ML estimates for known or invented materials (not simulated directly).

We ran ML-r2SCAN on a tetragonal Mg1 N2 Si1(110) slab [I4̄2d, No. 122] (from the bulk band edges) and found that its ionization energy is 6.05 eV. We ran ML-r²SCAN+rVV10 on nickel (100)/ML α-In₂Se₃ (octahedral indium down) and found that its unrelaxed separation energy per unit area is 4.27 J/m^2. When CuSiSeS [R3m] is calculated with ML-r2SCAN (remark: without LO-TO splitting), the highest Γ-point phonon frequency is 522 cm⁻¹. We ran ML-HSE06 on rhombohedral F6 Na3 Tl1 [R3̄, No. 148] and found that its estimated energy band gap is 5.59 eV. We ran ML-r²SCAN+rVV10 with HSE06 band edges on F-43m AlP(111)B on R-3m RbSmO2(10-14) (remark: 4f levels left out) and found that its valence band offset ΔEv (positive if lower in RbSmO₂) is 1.86 eV. When amorphous Ga13As10Si4S42Se31 is calculated with an ML model of a learned potential, the density is 3.31 g/cc. When a-(HfO₂)₀.₇₇₅(Y₂O₃)₀.₁₅₆(SiO₂)₀.₀₆₉ is calculated with ML-r²SCAN+rVV10 (remark: a learned potential made the glass), the Young's modulus (Y) is 135 GPa. We ran ML-r2SCAN on Hg in Pt at 900 K and found that its ΔG_seg at grain boundaries is -0.31 eV. We ran ML-HSE06 on cubic Ba1 S5 Zn4 [P2₁3, No. 198] and found that its estimated energy band gap is 3.19 eV. When copper dialuminide (110)/copper antimony disulfide (001) is calculated with ML-r²SCAN+rVV10 with HSE06 band edges (remark: this method failed a lab check), the electron barrier height is 0.54 eV. We ran ML-HSE06 + SOC on InGaAs (In fraction 0.375)/Al₀.₉₃₇₅Ga₀.₀₆₂₅As₀.₃₁₂₅P₀.₆₈₇₅ (substrate: InP(110)) (remark: this method failed a lab check) and found that its conduction band offset ΔEc (positive if lower in In₀.₃₇₅Ga₀.₆₂₅As) is 0.43 eV. We ran ML-HSE06 on a-Ge₂₀As₃₂Te₁₆Se₃₂ (remark: a learned potential made the glass) and found that its estimated energy gap excluding band tails is 1.74 eV. We ran ML-r²SCAN on a learned potential's paths on migration of the copper vacancy in orthorhombic Cu2 Ge1 S3 [Cmc2₁, No. 36] (ion charge: 1, path: the easiest) and found that its activation energy for migration is 0.78 eV. When a-(MgO)₀.₄₉(TiO₂)₀.₄₀₆(La₂O₃)₀.₀₄₂(SiO₂)₀.₀₆₂ is calculated with ML-r2SCAN (remark: a learned potential made the glass), the estimated band gap (tail states included) is 3.27 eV. We ran ML-r2SCAN on molybdenum monoboride in contact with silicon (110), with segregated Ba and found that its interfacial energy per unit area (γ_int) is 1.29 J/m^2. We ran ML-r2SCAN on monoclinic Ba1 O8 S2 Sr1 [P2₁/c, No. 14] and found that its electron effective mass m* is 0.54 mₑ.